Surrogate-model predictions

monoclinic HfO2 (P21/c), nearest-neighbor pair of tungsten in place of one hafnium atom and arsenic in place of one hafnium atom | surrogate HSE06 | complex binding energy, As_Hf(-3) + W_Hf(0) → As_Hf–W_Hf(-3): 0.4 eV
silicon, nearest-neighbour pair of Fe at an interstitial site and the O interstitial | surrogate HSE06 | fixed-charge binding energy for Fe_i(0) + O_i(0) → Fe_i–O_i(0): 0.43 eV
w-AlN, Hf on the Al site beside Cl in place of one N atom | estimated HSE06 (remark: shallow levels aren't counted) | CBM-referenced depth of ε(+2/+1): 1.88 eV
sphalerite ZnTe, Al_Zn substitutional defect and Ta on the Zn sublattice side by side | ML-predicted HSE06 | binding energy with pair and constituents neutral: 0.76 eV
wurtzite GaN (P63mc), substitutional Zn on the Ga site with a single Si atom replacing N as its nearest neighbour | surrogate HSE06 | binding energy (positive if they attract) (Fermi level at the valence band's top): 4.01 eV
Hf0.5Zr0.5O2 in hafnia's polar orthorhombic form, with Hf and Zr in alternate (001) planes, Sr occupying one Hf site adjacent to the O_Zr substitutional defect | ML-predicted HSE06 | binding energy (positive if they attract) (Fermi level at the conduction band's bottom): -0.36 eV
rhombohedral LiTaO3, I_i carrying total charge -1 | surrogate HSE06 | long-range migration barrier: 1.25 eV
rock-salt MgO, Sr_Mg-Cl_i complex | estimated HSE06 | complex binding energy with E_F at the valence band's top: 0.12 eV
monoclinic ZrO2, W on the Zr sublattice paired with Zn substituting for Zr at nearest-neighbour distance | ML-estimated HSE06 (remark: shallow levels aren't counted) | E_C − ε(-2/-3): 0.06 eV
θ-Al2O3, As on Al's site next to Hf on Al's site | surrogate HSE06 | binding energy associated with As_Al(+2) + Hf_Al(+1) → As_Al–Hf_Al(+3): -0.9 eV
quartz-type GeO2, I_O-P_O complex | ML-predicted HSE06 | association energy for I_O(+1) + P_O(0) → I_O–P_O(+1): 0.79 eV
tetragonal SrTiO3, Ga on Ti's site next to interstitial K | surrogate HSE06 | complex binding energy, Ga_Ti(-1) + K_i(+1) → Ga_Ti–K_i(0): 0.13 eV
zinc-blende AlAs, N at a site normally held by As immediately neighbouring an interstitial K atom | surrogate HSE06 | binding energy (positive if they attract) (Fermi level at mid-gap): 0.04 eV
SiC (F-43m), Si-site Zr with an adjacent Si vacancy with charge 0, 3C | estimated HSE06 | kinetic barrier to long-range diffusion: 5.62 eV
Pt (Fm-3m), interstitial H diffusion, fcc | surrogate r2SCAN | kinetic barrier to long-range diffusion: 0.63 eV
ZnSe (F-43m), Ru_i(+1), zinc-blende | ML-predicted r2SCAN | long-range migration barrier: 0.65 eV